Estimates from a network trained on simulations for possibly hypothetical materials.

Calculations on a crystalline Y/a-ZrO₂ stack with ML-r²SCAN (remark: a learned potential made the glass; this method failed a lab check) yield an effective metal work function of 3.51 eV.
Calculations on Li₂Sc₂HfSe₆ (space group C2/m, monoclinic) with ML-r²SCAN+rVV10 yield a CBM effective mass of 0.61 m0.
With ML-r²SCAN+rVV10 with HSE06 band edges, we obtain for PtCoO₂(011̄2) [R3̄m] on Mg₃P₂(110) [Ia3̄] (remark: this method failed a lab check) a Schottky barrier to the conduction band of 0.88 eV.
Calculations on Ni₂InAs (space group P2₁/c, monoclinic) with ML-r²SCAN+rVV10 yield an E_f of -0.28 eV per atom.